Surrogate-model predictions

surrogate r²SCAN run on HfO2 (space group P21/c), Co migration by the interstitial mechanism, monoclinic, charge +1 finished: migration barrier = 3.08 eV
ML-estimated HSE06 run on SiC (space group F-43m), W migration by the interstitial mechanism, 3C, charge +2 finished: migration barrier = 2.12 eV
surrogate HSE06 run on hexagonal BN, substitutional Be on the B site next to substitutional Ta on the B site (remark: shallow levels aren't counted) finished: transition level above valence band (0/-1) = 4.06 eV
surrogate HSE06 run on monoclinic ZrO2 (space group P2_1/c), substitutional B on the Zr site next to F in an interstitial position (remark: shallow levels aren't counted) finished: transition level above valence band (0/-2) = 1.83 eV
ML-predicted HSE06 run on InGaZnO4 (space group P2/m), substitutional Na on the In site next to a Zn-on-Ga antisite, ordered alloy structure finished: binding energy (positive if they attract) (Na_In(-1) + Zn_Ga(0) → Na_In–Zn_Ga(-1)) = 0.28 eV
ML-predicted HSE06 run on alpha-Al2O3 (space group R-3c), Ba on Al's site next to Sn on Al's site finished: binding energy (positive if they attract) (between neutral defects) = 5.12 eV
estimated HSE06 run on hexagonal GaN, substitutional Mn on the Ga site next to C in an interstitial position finished: binding energy (positive if they attract) (Mn_Ga(0) + C_i(+1) → Mn_Ga–C_i(+1)) = 1.33 eV
ML-estimated HSE06 run on α-quartz SiO2 (space group P3_221), substitutional As on the Si site next to substitutional P on the O site finished: binding energy (positive if they attract) (As_Si(+1) + P_O(+1) → As_Si–P_O(+2)) = 0.43 eV
surrogate HSE06 run on zinc-blende InP (space group F-43m), substitutional S on the P site next to a native P interstitial (remark: shallow levels aren't counted) finished: transition level above valence band (+1/0) = 0.52 eV
estimated HSE06 run on tetragonal GeO2, substitutional Nb on the Ge site next to Fe in an interstitial position finished: binding energy (positive if they attract) (between neutral defects) = 0.37 eV
ML-predicted HSE06 run on wurtzite BeO (space group P63mc), La on Be's site next to Te on O's site finished: binding energy (positive if they attract) (La_Be(+1) + Te_O(+2) → La_Be–Te_O(+3)) = 0.06 eV
ML-estimated HSE06 run on wurtzite AlN (space group P6_3mc), substitutional Fe on the Al site next to substitutional Zn on the Al site finished: binding energy (positive if they attract) (Fe_Al(+1) + Zn_Al(0) → Fe_Al–Zn_Al(+1)) = 0.16 eV